formula & symmetry & functional & remark & result \\
\hline
FeNbO4 & P21212 & ML-r2SCAN+U, with HSE06's ε∞ & - & static permittivity 66 \\
Be$_3$Si/a-HfO$_2$ gate stack, with 4.5 O/nm² at the interface & - & ML-r2SCAN & a learned potential made the glass & unrelaxed work of separation 3.8 J/m² \\